Rough figures, taken from calculations and perturbed at random.

Using approximate HSE, we find that the (−/2−) thermodynamic transition level above the valence band edge for a Ti-on-Hf substitution (TiHf) in ferroelectric orthorhombic HfO$_{2}$ is about 5.0 eV.
The (4+/3+) thermodynamic transition level above the valence band edge that approximate HSE assigns to the vacancy–Ge complex (VN–GeAl) in wurtzite AlN (P6$_{3}$mc, No. 186) (remark: Ge_Al–v_N(+4) may not be converged; at or just beyond a band edge in HSE06) is about -0.2 eV.
For reference, the approximate r²SCAN (0/−) thermodynamic transition level above the valence band edge for a Ti-on-Si substitution (TiSi) in 4H-CSi is 2.70 eV.
The approximate r²SCAN data give the (2+/+) thermodynamic transition level above the valence band edge for the Zn–N complex (ZnGa–NO) in monoclinic Ga$_{2}$O$_{3}$ (remark: N_O–Zn_Ga(+1) is lower with its parts further apart; N_O–Zn_Ga(+1) has rearranged away from the named sites; the host may rearrange around N_O–Zn_Ga(+1)) as about 1.41 eV.
Estimated (0/−) thermodynamic transition level above the valence band edge for a N vacancy (VN) in sinoite (N$_{2}$OSi$_{2}$) (remark: v_N(0) can rearrange into a lower defect; v_N can rearrange into a lower defect) (approximate r²SCAN): 3.02 eV.
[approximate HSE] The (0/2−) thermodynamic transition level above the valence band edge for the Y–Na complex (YCa–NaCa) in CaF$_{2}$ (Fm$\bar{3}$m, No. 225) (remark: the host may rearrange around Na_Ca–Y_Ca(-2)) is about 9.57 eV.
Our approximate HSE estimate of the (6+/4+) thermodynamic transition level above the valence band edge for the vacancy–S complex (VO–SO) in β-Ga$_{2}$O$_{3}$ (C2/m, No. 12) (remark: S_O–v_O(+6) may not be converged; the host may rearrange around S_O–v_O(+6)) is 0.15 eV.
Result for the W–Mg complex (WHf–MgHf) in ordered Hf$_{0.5}$Zr$_{0.5}$O$_{2}$ (Pc, No. 7, compositionally ordered alloy), approximate HSE level, (+/0) thermodynamic transition level above the valence band edge: 0.9 eV.
In approximate PBE0, the (0/3−) thermodynamic transition level above the valence band edge associated with the C–Al complex (CO–AlZr) in ordered Hf$_{0.5}$Zr$_{0.5}$O$_{2}$ (Pc, No. 7, compositionally ordered alloy) is about 3.31 eV.
For a system consisting of the Y–W complex (YHf–WHf) in ordered Hf$_{0.5}$Zr$_{0.5}$O$_{2}$ (Pc, No. 7, compositionally ordered alloy), the approximate r²SCAN (0/−) thermodynamic transition level above the valence band edge is 3.0 eV.
